compound; space group; system; method; remark; result
SrGe3Se4; R-3c; -; ML-r2SCAN+rVV10 shifted to the HSE06 gap; -; refractive index at 589 nm 4.75
TiTc2AlN2; P63/mmc; -; ML-DFT-r2SCAN; -; equivalent Debye temperature for the first phonon frequency moment 650 K
Ti2Rh5AlB2; P4/mbm; -; ML-DFT-r2SCAN; -; volume 12.5 A^3/atom
BaIn3P8Pd2Au6; P-4m2; -; ML-DFT-r2SCAN; -; VLT (10 nm film) 29.6 %
La4PTe2; C2/m; -; ML-DFT-r2SCAN; -; unscreened Drude plasma frequency ħω_p 2.01 eV
RbBaPS4; Pnma; -; ML-r2SCAN+rVV10; -; total magnetic moment per atom 0.000 μB per atom
PtZrRhCu; F-43m; -; ML-DFT-r2SCAN; -; real part of the dielectric constant at a wavelength of 633 nm 2.6
YNiSb2Si2; Cmc21; -; ML-DFT-r2SCAN; -; Fermi-level DOS including spin-orbit effects 0.273 per eV per atom
Sr5Mo2O10; Cc; -; ML-r2SCAN+U; -; CB1–CB2 separation within the CBM spin channel 0.00 eV
LuErRuO6; P-31c; -; ML-DFT-r2SCAN; -; average sound speed v_avg 3.29 km/s
Al3Rh2Pd3; P-62m; -; ML-DFT-r2SCAN; -; reflectivity at 450 nm 50.0 %
Sr3Si2O7; Ima2; -; ML-DFT-r2SCAN; -; vibrational part of the static dielectric constant 6.2
Mo3Ge4B2; C2/m; -; ML-DFT-r2SCAN; -; largest atom-resolved magnetic moment 0.257 Bohr magnetons
YMg14Sc7Pd2; P6/mmm; -; ML-DFT-r2SCAN; -; longitudinal sound velocity 5.60 km/s
Ra2Ti2Nb3AsO16; P-1; -; ML-DFT-r2SCAN; -; Debye temperature (ΘD) 427 K
NaSr6Nb3Al3IrS20; P-1; -; ML-DFT-r2SCAN; -; energy separation to the next conduction band 0.06 eV
Ca14La9Al7In4Ag7; Amm2; -; ML-DFT-r2SCAN; -; interband contribution to ε2 at 0.5 eV 65
K3Na2ReO6; C2/m; calculated at 300 K; ML-DFT-r2SCAN; -; κ-weighted median phonon speed 2.53 km/s
Ca2AgBiO6; P21/c; -; ML-r2SCAN shifted to the HSE06 gap; -; direct optical absorption coefficient α at λ = 589 nm 0.0 per μm
Ca3Ni4Cu4; I-43m; -; ML-DFT-r2SCAN; -; interband contribution to ε2 at 0.75 eV 63
BaCaAs2; P-62m; calculated at 300 K; ML-r2SCAN+rVV10; -; percentage of lattice thermal conductivity from wave-like tunnelling 4.5
Gd2Sn2O7; P41212; -; ML-DFT-r2SCAN; -; me* (∥ ab) 0.43 m_e
CaSr2Ga4Al2; P-1; -; ML-DFT-r2SCAN; -; interband contribution to ε2 at 0.5 eV 35.6
Ba7Be3Sn5Te3S15; C2/m; calculated at 300 K; ML-r2SCAN+rVV10; -; κ-weighted median phonon speed 1.70 km/s
Ag2CdGeSe2S2; C2; -; ML-DFT-r2SCAN; -; vibrational free energy at 298 K -45 meV per atom
SrMg4Si2; P42/mnm; -; ML-DFT-r2SCAN; -; volume 22.6 A^3/atom
NiSn2Al6; P-62m; -; ML-DFT-r2SCAN; -; reflectivity at 550 nm 71.7 %
Ca2Pt3ZnGe4; P-4m2; -; ML-DFT-r2SCAN; -; ρ0 × λ 13.2 ×10⁻¹⁶ Ω m²
Cd8Pd; I4/mmm; -; ML-DFT-r2SCAN; -; lowest of the three principal unscreened plasma energies 7.21 eV
Si0.45P0.32B0.23O2.045 glass; -; -; ML-r2SCAN+rVV10; a learned potential made the glass; average coordination number of the cations 3.85
Sc3PdMn4; R-3m; -; ML-DFT-r2SCAN; -; stiffness matrix element C12 44 GPa
Y3Ru4In4; Immm; -; ML-DFT-r2SCAN; -; reflectivity at 633 nm 61.1 %